Estimates for ideal, clean interfaces

According to ML-predicted r²SCAN+rVV10, Bi2O2Se(103) covered by ZrAl3(101) (remark: this method failed a lab check: work of separation) has a work of separation of 1.8 J/m2.
At the ML-predicted r²SCAN+rVV10 level, Fm-3m LaH2(110) on Fm-3m Pd(110) shows a work of separation of 3.5 J/m2.
At the ML-predicted r²SCAN+rVV10 level, BiTi8O7(010) covered by Sb(0001) shows a work of separation of 0.9 J/m2.
According to ML-predicted r²SCAN+rVV10, ZrGe2(010) covered by Mo3Ge(100) has a work of separation of 3.3 J/m2.
At the ML-predicted r²SCAN+rVV10 level, SiC(110) [F-43m] covered by Ti2O3(01-12) (remark: this method failed a lab check: work of separation) shows a work of separation of 2.3 J/m2.
According to ML-predicted r²SCAN+rVV10, SrCaSi(001) covered by CaAg(010) (remark: this method failed a lab check: work of separation) has a work of separation of 1 J/m2.
At the ML-predicted r²SCAN+rVV10 level, PtTe(0001) covered by Ir(111) shows a work of separation of 1.9 J/m2.
According to ML-predicted r²SCAN+rVV10, TeO3(0001) covered by V2AlC(0001) (remark: this method failed a lab check: work of separation) has a work of separation of 9.2 J/m2.
According to ML-predicted r²SCAN+rVV10, V3Sb(110) covered by HfRu(110) has a work of separation of 4.5 J/m2.
According to ML-predicted r²SCAN+rVV10, CdP2(110) covered by Zr2InN(0001) (remark: this method failed a lab check: work of separation) has a work of separation of 2.7 J/m2.
According to ML-predicted r²SCAN+rVV10, Li2S(111) covered by Bi4O7(010) has a work of separation of 0.9 J/m2.
At the ML-predicted r²SCAN+rVV10 level, TaB(111) covered by Ta2N(11-2-1) shows a work of separation of 4.5 J/m2.
At the ML-predicted r²SCAN+rVV10 level, Ni3Sn4(100) covered by Rh(100) shows a work of separation of 3.5 J/m2.
At the ML-predicted r²SCAN+rVV10 level, ErAs(100) covered by NbIr(100) shows a work of separation of 2.9 J/m2.
According to ML-predicted r²SCAN+rVV10, Ru4Si3(001) covered by NiAl(111) has a work of separation of 3.6 J/m2.
At the ML-predicted r²SCAN+rVV10 level, SbI3(0001) covered by Zr(10-11) (remark: this method failed a lab check: work of separation) shows a work of separation of 2 J/m2.
At the ML-predicted r²SCAN+rVV10 level, P6/mmm YCu5(0001) on Pnma Ni3B(010) shows a work of separation of 4.4 J/m2.
According to ML-predicted r²SCAN+rVV10, I4/mcm CuAl2(211) on Pm-3m ScPt3(111) has a work of separation of 3.8 J/m2.
At the ML-predicted r²SCAN+rVV10 level, TiC(100) covered by PrB6(111) shows a work of separation of 1.9 J/m2.
At the ML-predicted r²SCAN+rVV10 level, Ag3PO4(110) covered by SrS2(112) shows a work of separation of 1.4 J/m2.
According to ML-predicted r²SCAN+rVV10, BaO2H2(001) covered by Na2S(111) has a work of separation of 0.6 J/m2.
At the ML-predicted r²SCAN+rVV10 level, P-6m2 TaN(10-10) on C2/m AlNbO4(001) (remark: this method failed a lab check: work of separation) shows a work of separation of 0.6 J/m2.
At the ML-predicted r²SCAN+rVV10 level, R-3m CuAlO2(01-12) on Fd-3m Co3O4(100) shows a work of separation of 1.8 J/m2.
According to ML-predicted r²SCAN+rVV10, RbSmSe2(0001) covered by ThCl4(100) has a work of separation of 0.3 J/m2.
According to ML-predicted r²SCAN+rVV10, CaMg2Bi2(0001) covered by YPt2(111) (remark: this method failed a lab check: work of separation) has a work of separation of 1.7 J/m2.
According to ML-predicted r²SCAN+rVV10, MnF2(101) covered by Sr3V2O8(0001) has a work of separation of 0.7 J/m2.
At the ML-predicted r²SCAN+rVV10 level, Zr2InN(0001) covered by Ag(100) shows a work of separation of 3.2 J/m2.
According to ML-predicted r²SCAN+rVV10, Au(111) on TaN-ended Ta2N(10−11) (ε-Fe2N structure) (remark: this method has passed no lab check, and failed one on pairs that react) has a work of separation of 2.5 J/m2.
According to ML-predicted r²SCAN+rVV10, hexagonal CdS(10-10) covered by MgAu(111) (remark: this method failed a lab check: work of separation) has a work of separation of 1 J/m2.
According to ML-predicted r²SCAN+rVV10, MnAl(201) covered by Ca(110) has a work of separation of 1.9 J/m2.
According to ML-predicted r²SCAN+rVV10, CsAu(110) covered by LaPd3(110) (remark: this method failed a lab check: work of separation) has a work of separation of 1.5 J/m2.
At the ML-predicted r²SCAN+rVV10 level, Cmc21 BaMgF4(010) on I4/m Ba2CaWO6(101) shows a work of separation of 1 J/m2.